Estimates, from a fitted model

Columns: ML-estimated Debye temperature [kelvins]; ML-estimated bulk modulus [GPa]
HoCuN14 is 261 22
TiCoAs is 482 170
PtLu is 207 130
EuSiPd is 225 78
MgLaO is 342 75
HfCuCsS3 is 221 42
VB0.75C0.25 is 943 270
Tm5Co4Ge14 is 314 110
Tm2TlIr2 is 196 130
SmSn4Ni (Cmcm) is 244 75
AuNi4Y is 339 160
ZrP1.51S0.49 is 478 140
K2N3 is 290 22
SnSrLi2 (Pmmn, No. 59) is 278 30
Ir0.58Rh0.36Se1.6S0.4 is 250 110
CoSmGe2 is 323 110
SrPNi3 is 295 100
In5Tm3O12 is 419 160
PrAsSe is 278 79
Pd0.14Co4Sb11.096In0.584 is 297 100
MnPPd is 273 110
Mn2.66Rh5B1.95Si0.05 is 356 210
Y2B3 (I-43d) is 612 140
Sc0.9Er0.1 is 309 55